Estimates, from a fitted model

# ML-estimated forbidden gap [electron volts]; ML-estimated bulk modulus K [gigapascals]
Rb2Cs2SeS3: 2.3, 14
Cd$_{0.63}$Zn$_{0.37}$Se: 2.0, 57
MgSc$_{2}$O$_{4}$ [Fd$\bar{3}$m, no. 227]: 5.9, 170
LiDy2Cl7: 6.4, 32
Ir$_{4}$InF$_{15}$: 2.3, 47
NaAsWO$_{6}$: 3.7, 68
Sr$_{2.94}$In$_{0.06}$N$_{0.92}$O$_{0.06}$Sb: 1.1, 51
Rb$_{3}$La$_{0.6}$Nd$_{0.4}$Br$_{6}$: 5.1, 14
Ga$_{0.26}$In$_{0.74}$As$_{0.59}$Sb$_{0.41}$: 0.30, 58
CrRbS$_{6}$: 1.4, 19
Cu$_{3}$NbS$_{3.31}$Se$_{0.69}$: 2.4, 45
YbV$_{1.8}$Sb$_{0.2}$BiO$_{8}$: 2.8, 100
KInTe$_{1.95}$S$_{0.05}$: 1.8, 19
Sb$_{1.86}$Cr$_{0.14}$Te$_{3}$: 0.24, 35
HfS0.74Te1.26: 0.61, 35
Ca$_{0.95}$Ba$_{0.05}$ZnF$_{4}$: 8.5, 67
TbH2NO5: 4.6, 58
Al0.9588La0.0612In1.96Ga1.02P4: 2.1, 77
Cu$_{1.9}$Ni$_{0.1}$O: 2.4, 120
Ga$_{2}$KSe: 1.4, 28
BiAlTeI$_{4}$ [I$\bar{4}$, no. 82]: 1.4, 14
BaAgGeSe$_{3.9}$AuS$_{0.1}$: 1.6, 36
HF$_{0.1}$Cl$_{0.9}$: 8.5, 6.2
BeAg2GeSe4: 2.0, 57
FeSe24O41: 2.7, 31
Pb0.58Ge0.42Se: 0.69, 40
SrTaO$_{0.4}$S$_{1.6}$N: 1.5, 110
Lu$_{0.94}$La$_{0.06}$ScFe$_{2}$O$_{6}$: 1.8, 180
Y$_{2}$Rb$_{3}$Br$_{9}$: 4.9, 14
InHg$_{3}$S$_{4}$Br: 2.2, 32
SbI (antimony monoiodide): 0.9, 17
ZnSe0.96Te0.04 [F-43m]: 2.6, 63